This document contains no calculations or measurements, only machine-learned estimates of what each named method would give. Some random noise has been added.

Within the ML-HSE06 approximation, the interstitial trapping energy for the vacancy-dopant cluster S4V in Si with an extra C atom between lattice sites attached (remark: all defects neutral) takes the value 0.4 eV.
The predicted interstitial trapping energy for a vacant site bordered by two B in substitutional positions in Si-I with an interstitial Zn atom attached (remark: all defects neutral), using ML-HSE06, is about 4.6 eV.
With exchange and correlation described by ML-HSE06, the binding energy of the complex (energy cost of separating the pair) for neutral pair from neutral constituents for the copper–fluorine complex (Cu_Ge–F_i) in germanium is about 0.9 eV.
The ML-HSE06 prediction for the binding energy of the complex (energy cost of separating the pair) for neutral pair from neutral constituents of a complex of a N interstitial and Nb on a lattice site in diamond cubic Si (#227) is about 2.9 eV.
Evaluating the E_bind (positive = bound) for neutral pair from neutral constituents for Hf on Si's site next to O on Si's site in diamond cubic Si (Fd-3m) with ML-HSE06 gives about 2.3 eV.
ML-HSE06 E_bind (neutral defects, energy cost of separating the pair) for Ga on Si's site next to Na on Si's site in zinc-blende SiGe (F-43m, an ordered alloy): 0.39 eV.
If ML-HSE06 is used for a vacancy whose nearest neighbours include one P and one As in germanium, the resulting total binding energy (fully separated minus clustered, neutral charge states throughout) is 3.2 eV.
According to ML-HSE06, the Eb (neutral pair from neutral constituents, energy released on pairing) for a Zn–Ca defect pair (Znᵢ–Ca_Si) in zinc-blende SiGe (an ordered alloy) equals about 2.6 eV.
If you need the binding energy (neutral defects, positive if bound) for O(Ge)-Pdᵢ in germanium (Ge), ML-HSE06 gives about 1.4 eV.
The complex binding energy for neutral pair from neutral constituents (positive = bound) for a Hf–Sn defect pair (Hf_Si–Sn_Si) in Si-I, according to ML-HSE06, is 0.9 eV.
